Predictions of a model fitted to DFT (not calculations)

Ca3Sn (Pm-3m), (111) surface / ML-RPBE / DFT-RPBE adsorption energy E_ads of H: -0.76 eV
trigonal ScInGeCl₆ (P312) / ML-r2SCAN+rVV10 / effective mass of electrons: 7.1 m₀
amorphous Mo52B48 oxynitride with 59% N / ML-r2SCAN+rVV10 (remark: a learned potential made the glass) / E_form: -1.38 eV per atom
GaPSb (31.25% Sb)/In₀.₅₆₂₅Al₀.₂₅Ga₀.₁₈₇₅P heterostructure, pseudomorphic on Si(001) / ML-HSE06 + SOC (remark: this method failed a lab check) / conduction band offset Ec(In₀.₅₆₂₅Al₀.₂₅Ga₀.₁₈₇₅P) − Ec(GaP₀.₆₈₇₅Sb₀.₃₁₂₅): -0.05 eV
Zr3Si2 on InP(001) / ML-r2SCAN with HSE06 band edges (remark: this method failed a lab check) / electron barrier height: 0.37 eV
crystalline ScRh on amorphous HfO2 with 7 O/nm² between them / ML-r2SCAN (remark: a learned potential made the glass; this method failed a lab check) / WF_eff: 3.98 eV
SrZr0.5Ti0.5O3/Ba0.5Pb0.5HfO3 on PbHf0.75Sn0.25O3(001) / an ML model of a dielectric-dependent hybrid + SOC (remark: this method failed a lab check) / conduction band offset Ec(Ba₀.₅Pb₀.₅HfO₃) − Ec(SrZr₀.₅Ti₀.₅O₃): 0.47 eV
NaSbTe2 (Fd-3m), Fe on Na's site / ML-HSE06 (remark: further charges may be stable) / (+/0) charge transition level above the VBM: 0.91 eV
orthorhombic Ca₂Cd₂Te₃Se (Ama2), absolute temperature 300 K / ML-r2SCAN+rVV10 / isotopically pure lattice thermal conductivity: 0.86 W/(m K)
Ba3WN3 (R-3), neutral N vacancy, N-rich / ML-r2SCAN / formation enthalpy: 3.19 eV
Ba8Sc4P6WN2 (P3) / ML-PBEsol / electrical resistivity at 300 K: 129 uOhm cm
rhombohedral AgAlP₂Se₆ (R3m) / ML-r2SCAN+rVV10 / shear modulus of elasticity: 15.6 GPa
CuMnP2S6 (C2) / ML-r2SCAN+rVV10 / shear modulus of elasticity: 16.8 GPa
amorphous Al63Sn32In5 oxide / ML-r2SCAN+rVV10 (remark: a learned potential made the glass) / mass density (ρ): 4.76 g/cm^3
monoclinic C₃H₇N₉O (P2₁/c) / ML-r2SCAN+rVV10 / shear modulus of elasticity: 9.1 GPa
La0.5Y0.5ScO3/LaAl0.5Sc0.5O3 on SrTiO3(001) / an ML model of a dielectric-dependent hybrid + SOC (remark: this method failed a lab check) / conduction band offset Ec(LaAl₀.₅Sc₀.₅O₃) − Ec(La₀.₅Y₀.₅ScO₃): -0.06 eV